| compound | symmetry | system | method | remark | result |
|---|---|---|---|---|---|
| C6H3ClN2O4 | P2_12_12_1 | - | ML-r2SCAN, quasi-harmonic to first order | - | mean linear thermal expansion at 300 K by r2SCAN 23.5 10⁻⁶/K |
| In4Sn3O12 | P1 | substitutional magnesium on the indium site (Mg_In) | ML-HSE06 | further charges may be stable | transition level above valence band (+1/0) 0.54 eV |
| KGd2CuS4 | Cmcm | - | ML-r2SCAN and PBEsol | - | static dielectric constant 15.2 |
| (0001) LiPaCS surface | R-3m | - | ML-r2SCAN | - | surface energy 0.37 J/m² |
| β-Ga2O3(100)–Pt2Ga3 interface | - | - | ML-r2SCAN with HSE06 band edges | this method failed a lab check | electron barrier 0.51 eV |
| BiMnTeO6 | P312 | - | ML-r2SCAN+rVV10 | - | bulk modulus 143 GPa |
| Nb2Bi4O11 | P-1 | - | ML-HSE06, on the structure from r2SCAN+rVV10 | - | electronic permittivity in HSE06 5.62 |
| LiCuCO3 | P2_1/c | substitutional bromine on the oxygen site (Br_O) | ML-DD-RSH-CAM | further charges may be stable | transition level above valence band (0/-1) 2.94 eV |
| InAs0.3125P0.6875/Hg0.4375Zn0.125Mg0.4375S0.75Te0.25 on InP(110) | - | - | ML-HSE06 + SOC | this method failed a lab check | hole barrier from the first layer into the second 0.49 eV |
| Mg2Co3Ni | R-3m | - | ML-r2SCAN | - | plasma frequency 5.32 eV |
| Ru2B3 on AlGaN2(000-1) | - | - | ML-r2SCAN | - | interface energy 1.52 J/m² |
| Mg2Ca2O7 | P4/mbm | at 300 K | ML-r2SCAN | - | isotopically pure lattice thermal conductivity 6.1 W/(m K) |
| Ta2Si(112)–Pb(001) interface | - | - | ML-r2SCAN+rVV10 | this method failed a lab check | work of separation 1.87 J/m² |
| R-3m YOF(0001) deposited on R-3m RbHoO2(0001), lattice match 2 | - | - | ML-r2SCAN+rVV10 | this method failed a lab check | work of separation 0.15 J/m² |
| Rb2CdGeTe2S2 | Fmm2 | - | ML-r2SCANh | without LO-TO splitting | highest zone-center phonon 352 cm⁻¹ |
| aluminum lanthanum silicon hafnium oxynitride glass (Al0.57La0.22Si0.11Hf0.1O1.442N0.109) | - | - | ML-r2SCAN+rVV10 | a learned potential made the glass | formation energy -3.24 eV/atom |